Estimates for ideal, clean interfaces

According to surrogate r2SCAN+rVV10, Pd₃B(001) [Pnma]/NbRuSb(110) [F4̄3m] (remark: this method failed a lab check: work of separation) has a separation work of 3 J m-2.

At the surrogate r2SCAN+rVV10 level, V(100) [Im3̄m]/Ca₂Ge(100) [Pnma] (remark: this method failed a lab check: work of separation) shows a separation work of 1.58 J m-2.

At the surrogate r2SCAN+rVV10 level, I-4 BAsO4(100) on Fm-3m NaF(100) shows a separation work of 0.22 J m-2.

According to surrogate r2SCAN+rVV10, the Bi(0001)/IrO₂(110) interface (remark: this method has passed no lab check, and failed one on pairs that react) has an ideal work of separation (W_sep) of 1.21 J m-2.